Learned estimates of DFT results (not first-principles results):

1. NiMn2WO6 (space group R3, #146): ML-r²SCAN+U incompressibility 154 GPa
2. Al2VO4 (space group R-3, #148): ML-HSE06, on the structure from r²SCAN+U electronic part of the relative permittivity (ε_el) 3.22
3. a-Hf0.9Si0.1O2/4H-SiC heterojunction: ML-r²SCAN with hybrid band edges (remark: a learned potential made the glass; this method failed a lab check) conduction-band offset ΔE_c (insulator minus the semiconductor) 1.08 eV
4. AgCrO2Cl2 (space group P63mc, #186): ML-r²SCAN+U hole effective mass m_p* 2.92 m_e
5. PbClF(001)/cubic ZrO2(111): ML-r²SCAN+rVV10 (remark: this method failed a lab check) work of separation W_sep 0.49 J/m^2
6. melt-quenched amorphous iron-tantalum-boron (76 at.% Fe, 9 at.% Ta and 15 at.% B): ML-r2SCAN meta-GGA (remark: a learned potential made the glass; the modulus is about 15% above a fully relaxed glass's) E-modulus 164 GPa
7. (001) Sc8Ni2Rh surface (space group C2/m, #12): ML-r2SCAN meta-GGA surface energy 1.39 J/m^2
8. Ca3GaNi5AgSb2 (space group F-43m, #216): ML-r2SCAN meta-GGA estimated energy gap 0.00 eV
9. Ta6Cr5Al (space group Immm, #71): ML-HSE06 hybrid DFT estimated energy gap 0.00 eV
10. KPdPaS3 (space group Cmcm): ML-r2SCAN meta-GGA incompressibility 39.5 GPa
11. P-31m Ta2N(10-10) on Fd-3m Gd2Sn2O7(110): ML-r²SCAN+rVV10 with HSE06 band edges (remark: this method failed a lab check; 4f levels left out) Φ_Bn 0.79 eV
12. (01-1) Au4Pd surface (space group P-1, #2): ML-RPBE surface energy 0.65 J/m^2
13. β-(AlxIn1−x)2O3 (x = 0.75)/β-AlGaO3 heterostructure, (010) orientation, at the in-plane lattice constant of β-Ga2O3: an ML model of a dielectric-dependent hybrid + spin-orbit coupling (remark: this method failed a lab check) band offset VBM(first layer) − VBM(second layer) -0.25 eV
14. amorphous Ca38Si38Al24 oxide: ML-r2SCAN meta-GGA (remark: a learned potential made the glass) static relative permittivity 8.3
15. beryllium dihydride (BeH2) (space group Pnma, #62): ML-r2SCAN meta-GGA electron effective mass 0.66 m_e
16. glassy arsenic-antimony (19 at.% As and 81 at.% Sb): ML-r²SCAN+rVV10 (remark: a learned potential made the glass) density 5.97 g/cm3
17. Si(110) covered by Ti3Pd5, with Li segregation: ML-r²SCAN with HSE06 band edges (remark: this method failed a lab check) Φ_Bn 0.48 eV
18. Zn2HfF8 (space group C2/m, #12): ML-r2SCAN meta-GGA electron effective mass 0.55 m_e
19. NdDy3S6 (space group P21/m, #11): ML-r2SCAN meta-GGA total (electronic + ionic) dielectric constant 15.6
20. glassy antimony-tellurium-selenium (24 at.% Sb, 18 at.% Te and 58 at.% Se): ML-r²SCAN+rVV10 (remark: a learned potential made the glass) density 5.19 g/cm3
21. TaB2(0001)/BaAgSb(0001): ML-r²SCAN+rVV10 (remark: this method failed a lab check) work of separation W_sep 0.99 J/m^2
22. Zn6Ga4B2O15 (space group P-4): ML-HSE06 hybrid DFT estimated energy gap 3.91 eV
23. amorphous Si0.6Hf0.4O2 on Ga2AsSb: ML-r²SCAN with hybrid band edges (remark: a learned potential made the glass; this method failed a lab check) conduction-band offset ΔE_c (insulator minus the semiconductor) 3.48 eV
24. Co2TaO6 (space group P-31m, #162): ML-r2SCAN meta-GGA incompressibility 266 GPa